## Li12Co3Te (P4/mmm)
ML-r2SCAN results
E_form: -0.08 eV atom⁻¹

## MgHgTeSe (R3m)
ML-GW (G0W0 from HSE06) results
predicted electronic band gap: 1.20 eV

## Al0.125Ga0.875As0.375P0.625/Al0.8125Ga0.1875As0.3125P0.6875 interface on Ge(110)
ML-HSE06 + spin-orbit coupling results
remark: this method failed a lab check
conduction-band offset (Al0.8125Ga0.1875As0.3125P0.6875 minus Al0.125Ga0.875As0.375P0.625): -0.21 eV

## In0.5Ga0.5As0.9375Sb0.0625/Al0.625Ga0.375As0.3125Sb0.6875 on InAs0.6875P0.3125(001)
ML-HSE06 + spin-orbit coupling results
remark: this method failed a lab check
valence-band offset (In0.5Ga0.5As0.9375Sb0.0625 minus Al0.625Ga0.375As0.3125Sb0.6875): -0.06 eV

## Ca8As2PdO10 (C2/m)
ML-r2SCAN results
remark: without LO-TO splitting
ω_max(Γ): 637 cm⁻¹

## PbReO4F (P-1), (110) surface
ML-r2SCAN+rVV10 results
surface energy: 0.31 J m-2

## a-Si33.1Ca3.7O50N13.3
ML-r2SCAN results
remark: a learned potential made the glass
ε_s: 5.69

## AlSb0.5625As0.4375/In0.6875Al0.3125As0.375Sb0.625 interface on InP(001)
ML-HSE06 + spin-orbit coupling results
remark: this method failed a lab check
valence-band offset (AlAs0.4375Sb0.5625 minus In0.6875Al0.3125As0.375Sb0.625): -0.61 eV

## GaLu5S9 (P-1), Si_Ga
ML-HSE06 results
remark: further charges may be stable
(+1/0) level relative to the valence band maximum: 2.77 eV

## Mo16CoMn2Ti3 (Amm2)
ML-r2SCAN results
E_form: -0.03 eV atom⁻¹

## Cd0.5625Hg0.4375S/Ge interface on Ge(001)
ML-HSE06 + spin-orbit coupling results
remark: this method failed a lab check
conduction-band offset (Ge minus Hg0.4375Cd0.5625S): 0.81 eV

## I4/mcm Zr2Si(211) on Pnma GdF3(010)
ML-r2SCAN+rVV10 with HSE06 band edges results
remark: this method failed a lab check; 4f levels left out
φ_Bn: 2.67 eV

## TaRu on Si(111), with segregated Cl
ML-r2SCAN with HSE06 band edges results
remark: this method failed a lab check
φ_Bn: 0.51 eV

## MoSnFe2Li2O9 (R3)
ML-r2SCAN+U results
shear modulus of elasticity: 63 GPa

## In0.375Al0.1875Ga0.4375As0.5625Sb0.4375/In0.4375Al0.125Ga0.4375As on InP(001)
ML-HSE06 + spin-orbit coupling results
remark: this method failed a lab check
valence-band offset (In0.375Al0.1875Ga0.4375As0.5625Sb0.4375 minus In0.4375Al0.125Ga0.4375As): 0.44 eV

## a-InGeSe (atomic ratio In:Ge:Se = 7:48:45)
an ML model of a learned potential results
density: 4.83 g/cc